Machine-learning estimates, not calculations

* Fm-3m VH2(111) on Cmce Ga(100): ML-estimated r2SCAN+rVV10 ideal work of separation 1.4 J/m²
* I4/mmm TiGa3(112) on Fd-3m LaRh2(110): ML-estimated r2SCAN+rVV10 ideal work of separation 3.2 J/m²
* PdHg (110) [P4/mmm]/PdTe (10-10) [P6_3/mmc]: ML-estimated r2SCAN+rVV10 ideal work of separation 1.28 J/m²
* P63/mmc Ti3AlC2(0001) on Fd-3m ZrMo2(110): ML-estimated r2SCAN+rVV10 ideal work of separation 3.81 J/m²